According to ML-r²SCAN and HSE06, Na$_3$Y$_2$IrS$_2$O$_{10}$ (Cc) has a highest polar LO phonon frequency of 1099 cm-1.
According to ML-r²SCAN, Ca3Hf2GaPO7 (C2/m) has a highest polar LO phonon frequency of 712 cm-1.
According to ML-r²SCAN and r²SCAN+rVV10, YMg$_2$Te$_2$Au$_3$S$_6$ (P2$_1$) has a highest polar LO phonon frequency of 387 cm-1.
At the ML-r²SCAN level, Al$_7$BN$_8$ (Cm) shows a highest polar LO phonon frequency of 964 cm-1.
At the ML-r²SCAN and r²SCAN+rVV10 level, GeAsGa (P2$_1$) shows a highest polar LO phonon frequency of 293 cm-1.
At the ML-r²SCAN and HSE06 level, Rb$_3$Si$_3$Ag$_2$F$_{19}$ (P$\bar{4}$) shows a highest polar LO phonon frequency of 865 cm-1.
According to ML-r²SCAN+U and HSE06, Li2FeO2 (P-3m1) has a highest polar LO phonon frequency of 690 cm-1.
According to ML-r²SCAN and r²SCAN+rVV10, Sn$_2$(BiF$_4$)F$_3$ (Pnma) has a highest polar LO phonon frequency of 497 cm-1.